Surrogate-model predictions

Within ML-predicted HSE06, a nearest-neighbor pair of a F interstitial and substitutional C on the N sublattice in wurtzite GaN [P63mc] (remark: shallow levels aren't counted) is found to have a transition level above valence band (-1/-2) of 1.88 eV.
Within ML-estimated HSE06, Mn at a site normally held by Al and the Be_i defect side by side in rhombohedral LaAlO3 (remark: shallow levels aren't counted) is found to have a +1/0 level, VBM-referenced of 4.07 eV.
A B_Si substitution paired with Ca on the C site in 3C-SiC was studied in ML-HSE06 (remark: shallow levels aren't counted), where its 0/-1 level, VBM-referenced equals 1.58 eV.
Within surrogate HSE06, Ba on Zr's site next to Li on Zr's site in monoclinic ZrO2 (remark: shallow levels aren't counted) is found to have a -1/-3 level relative to the VBM of 1.92 eV.